Learned estimates of DFT results for known or invented materials (not simulated directly)

[ML-DFT (PBEsol)] Lu2Ir5ZnB2 in P4/mbm: estimated electronic band gap = 0.0 eV
[ML-r2SCAN+rVV10 with HSE06 band edges] SnO monolayer contacted by Pt3Sn (111) (remark: this method failed a lab check): Schottky barrier to the conduction band = 1.5 eV
[ML-HSE06+SOC] HgCdTe (43.75% Hg)/MgS0.5Se0.25Te0.25 heterojunction on a (001) MgS0.125Te0.875 substrate (remark: this method failed a lab check): VBO (Hg0.4375Cd0.5625Te − MgS0.5Se0.25Te0.25) = 1.1 eV
[ML-DFT (r2SCAN)] Ca3SmTi3Al2N9 in P-1, (010) surface (remark: 4f levels left out): IP = 3.6 eV